Machine-learning estimates, not calculations

compound; symmetry; system; method; result
monoclinic hafnium(IV) oxide; P2₁/c, No. 14; missing Hf atom next to a missing Hf atom; ML-predicted HSE; binding energy (positive if they attract) (between neutral defects) 1.13 eV
4H-carborundum; -; F-for-C substitution next to a Mg-for-Si substitution; estimated HSE; binding energy (positive if they attract) (F_C(+3) + Mg_Si(-2) → F_C–Mg_Si(+1)) 4.32 eV